Machine-learning estimates, not calculations

formula; system; functional; binding energy (positive if they attract) (Si_O(+4) + Li_i(+1) → Si_O–Li_i(+5)) [eV]
baddeleyite-type HfO₂; Si–Li complex (Si_O–Liᵢ); surrogate HSE06; -0.33